ML estimates for materials that may not exist

Cu3GeO4 (space group C2/c) / ML-r2SCAN / ε∞ 6.4
NiBi₂TeSe₃ (space group P-43n, No. 218) / ML-HSE06 / estimated band gap Eg 0.9 eV
BiY₂O₂ (space group I4/mmm, No. 139), (114)-oriented surface / ML-r2SCAN / vacuum work function 3.6 eV
K₂NaNb₃F₁₈ (space group P3, No. 143) / ML-r2SCAN / effective hole mass 41 m_0
Mg3AgSb2Rh2 (space group R-3) / ML-r2SCAN / estimated band gap Eg 0.0 eV
CoTc₂O₈ (space group P-3m1, No. 164) / ML-r²SCAN+U+rVV10 / electron effective mass 4 m_0
La₂RhGa₈ (space group P4/mmm, No. 123), (001)-oriented surface / ML-RPBE / hydrogen adsorption energy calculated with the RPBE functional 0.1 eV
In₅Mo₇Ge₁₄ (space group Cmcm, No. 63) / ML-PBEsol / ΔHf -0.1 eV per atom
arsenic (As) (space group R-3m, No. 166), dilute Ga dopant / ML-r²SCAN+rVV10 / enthalpy of dissolution of the solute from its elemental form 0.1 eV
MgBeHg6Se4S4 (space group P-1) / ML-r2SCAN / ε_elec from r2SCAN 9
In(101) on top of Ta₂B(101) (CuAl2 type) / ML-r²SCAN+rVV10 (remark: this method failed a lab check) / work of separation W_sep 2.9 J m-2
Hf₈ThScC₂N₈ (space group P2₁/m, No. 11), (001)-oriented surface / ML-r2SCAN / vacuum work function 2.1 eV